| Compound | Space group | System | Theory | Remark | Result |
|---|---|---|---|---|---|
| Ba in Co at 400 K | - | - | ML-r2SCAN | - | free energy of segregation to grain boundaries -2.22 eV |
| KBa<sub>3</sub>Ga<sub>5</sub>Se<sub>10</sub>Cl<sub>2</sub> | P1 | - | ML-r²SCAN+rVV10 and HSE06 | - | static dielectric constant 10.6 |
| Cr | Im-3m | dilute Ba solute | ML-r2SCAN | - | heat of solution from its element 6.54 eV |
| In<sub>x</sub>Al<sub>1−x</sub>As (x = 0.5)/In<sub>x</sub>Al<sub>1−x</sub>P (x = 0.1875) heterojunction, coherently strained to (110)-oriented InAs | - | - | ML-HSE06 with spin–orbit coupling | this method failed a lab check | electron barrier from the first layer into the second 0.08 eV |
| VAu<sub>2</sub> on top of O-terminated diamond(110) | - | - | ML-r²SCAN with HSE06 band edges | this method failed a lab check | electron barrier 3.40 eV |
| LaScRuGe<sub>2</sub>(110) slab | I-4m2 | - | ML-r2SCAN | - | surface energy 1.31 J/m² |
| Mg2SnSe4 | Pnma | Sn on Mg's site | ML-HSE06 | further charges may be stable | transition level above valence band (+1/0) 1.08 eV |
| Mn<sub>2</sub>CoRu(111) slab | Pmmm | - | ML-r2SCAN | - | surface energy 2.29 J/m² |
| Ti<sub>2</sub>GaN(0001) on an Ag<sub>2</sub>BaS<sub>2</sub>(0001) substrate | - | - | ML-r²SCAN+rVV10 with HSE06 band edges | this method failed a lab check | electron barrier -0.03 eV |
| largely disordered Bi in contact with a-ZrO<sub>2</sub> | - | - | ML-r2SCAN | a learned potential made the glass | unrelaxed work of separation 0.22 J/m² |
| amorphous Nb59Hf25Zn16 oxide | - | - | ML-r²SCAN+rVV10 | a learned potential made the glass | density 5.70 g/cm³ |
| gadolinium scandium oxide | P6<sub>3</sub>cm | - | ML-r2SCAN | - | electronic permittivity by r2SCAN 4.11 |